Surrogate-model predictions

{"compound": "P6422 TaSi2(10-11) on Pm-3m Sc3InN(110)", "method": "surrogate r2SCAN+rVV10", "work of separation W_sep [J/m^2]": 2.7}
{"compound": "cubic SrS(100) with a cubic CdS(100) overlayer", "method": "surrogate r2SCAN+rVV10", "work of separation W_sep [J/m^2]": 0.8}
{"compound": "Pm-3m TmTl(111) on Fm-3m LaH2(111)", "method": "surrogate r2SCAN+rVV10", "work of separation W_sep [J/m^2]": 1.5}
{"compound": "monoclinic TaON(100) with a tetragonal ZrSiS(001) overlayer", "method": "surrogate r2SCAN+rVV10", "remark": "this method failed a lab check: work of separation", "work of separation W_sep [J/m^2]": 1.3}
{"compound": "tetragonal SrGa₄(101) with a hexagonal Zr(0001) overlayer", "method": "surrogate r2SCAN+rVV10", "work of separation W_sep [J/m^2]": 2.8}
{"compound": "Fm-3m ThGe(100) on Fd-3m ZrMo2(110)", "method": "surrogate r2SCAN+rVV10", "work of separation W_sep [J/m^2]": 3}
{"compound": "orthorhombic Nb₃B₄(001) with a tetragonal V₃S(110) overlayer", "method": "surrogate r2SCAN+rVV10", "work of separation W_sep [J/m^2]": 4.9}
{"compound": "Ce(111)–rutile-type MgF₂(101) interface", "method": "surrogate r2SCAN+rVV10", "remark": "this method failed a lab check: a work of adhesion's change between two substrates", "work of separation W_sep [J/m^2]": 0.8}
{"compound": "cubic K₃AuO(110) with an orthorhombic Rb₂S₃(010) overlayer", "method": "surrogate r2SCAN+rVV10", "work of separation W_sep [J/m^2]": 0.4}
{"compound": "Fm-3m LaH2(111) on Pm-3m KZnF3(100)", "method": "surrogate r2SCAN+rVV10", "remark": "this method failed a lab check: work of separation", "work of separation W_sep [J/m^2]": 1}
{"compound": "Ni(111)–orthorhombic perovskite-type LaGaO₃(010) interface", "method": "surrogate r2SCAN+rVV10", "remark": "this method failed a lab check: a work of adhesion's change between two substrates", "work of separation W_sep [J/m^2]": 2.2}
{"compound": "cubic ScS(100) with a cubic LuMg(111) overlayer", "method": "surrogate r2SCAN+rVV10", "work of separation W_sep [J/m^2]": 1.2}
{"compound": "AgMg(110) on Ta2Si(112) (CuAl2 structure)", "method": "surrogate r2SCAN+rVV10", "remark": "this method has passed no lab check, and failed one on pairs that react", "work of separation W_sep [J/m^2]": 2.3}
{"compound": "cubic K(111) with a cubic TiRe(100) overlayer", "method": "surrogate r2SCAN+rVV10", "work of separation W_sep [J/m^2]": 1.3}
{"compound": "Fd-3m Lu2Ti2O7(100) on P63mc BeO(11-20)", "method": "surrogate r2SCAN+rVV10", "work of separation W_sep [J/m^2]": 1}
{"compound": "cubic Li₂Te(111) with a cubic PrMg₂(111) overlayer", "method": "surrogate r2SCAN+rVV10", "remark": "this method failed a lab check: work of separation", "work of separation W_sep [J/m^2]": 0.7}
{"compound": "P4/mmm FePd(001) on Pnnm In4Te3(010)", "method": "surrogate r2SCAN+rVV10", "remark": "this method failed a lab check: work of separation", "work of separation W_sep [J/m^2]": 1.2}
{"compound": "cubic V(111) with a cubic TiC(100) overlayer", "method": "surrogate r2SCAN+rVV10", "work of separation W_sep [J/m^2]": 3.8}
{"compound": "orthorhombic CaPtO₃(001) with a cubic TiPtGe(110) overlayer", "method": "surrogate r2SCAN+rVV10", "work of separation W_sep [J/m^2]": 2.5}
{"compound": "NiAl(110)–cubic perovskite-type KMgF₃(110) interface", "method": "surrogate r2SCAN+rVV10", "remark": "this method failed a lab check: a work of adhesion's change between two substrates", "work of separation W_sep [J/m^2]": 0.6}
{"compound": "cubic Gd₂O₃(110) with a cubic TlCl(110) overlayer", "method": "surrogate r2SCAN+rVV10", "work of separation W_sep [J/m^2]": 1}
{"compound": "P-3m1 TiTe2(0001) on Pbam Ca2SnO4(010)", "method": "surrogate r2SCAN+rVV10", "remark": "this method failed a lab check: work of separation", "work of separation W_sep [J/m^2]": 0.5}
{"compound": "cubic Ag(111) with a tetragonal TaNi₂(112) overlayer", "method": "surrogate r2SCAN+rVV10", "work of separation W_sep [J/m^2]": 2.6}
{"compound": "hexagonal Tc(101̄1) with a cubic Co₂FeAl(110) overlayer", "method": "surrogate r2SCAN+rVV10", "work of separation W_sep [J/m^2]": 5.2}
{"compound": "orthorhombic CsS(011) with a tetragonal KInTe₂(110) overlayer", "method": "surrogate r2SCAN+rVV10", "work of separation W_sep [J/m^2]": 0.2}
{"compound": "cubic BaMoO₃(100) with a tetragonal RuO₂(100) overlayer", "method": "surrogate r2SCAN+rVV10", "work of separation W_sep [J/m^2]": 2}
{"compound": "W(110) (Im3̄m) with a cubic YPt₂(100) overlayer", "method": "surrogate r2SCAN+rVV10", "work of separation W_sep [J/m^2]": 4.2}
{"compound": "P4/mmm FePt(001) on Fm-3m Na2S(110)", "method": "surrogate r2SCAN+rVV10", "remark": "this method failed a lab check: work of separation", "work of separation W_sep [J/m^2]": 1.5}
{"compound": "monoclinic Pd₅B₂(100) with a cubic SrPd₂(111) overlayer", "method": "surrogate r2SCAN+rVV10", "work of separation W_sep [J/m^2]": 2.7}
{"compound": "orthorhombic Hf₃AlN(010) with a hexagonal Be(101̄0) overlayer", "method": "surrogate r2SCAN+rVV10", "work of separation W_sep [J/m^2]": 3.9}
{"compound": "trigonal SnSe₂(0001) with an orthorhombic LaRh(010) overlayer", "method": "surrogate r2SCAN+rVV10", "remark": "this method failed a lab check: work of separation", "work of separation W_sep [J/m^2]": 2.3}
{"compound": "cubic KZnF₃(110) with a cubic Ta(110) overlayer", "method": "surrogate r2SCAN+rVV10", "remark": "this method failed a lab check: work of separation", "work of separation W_sep [J/m^2]": 1.6}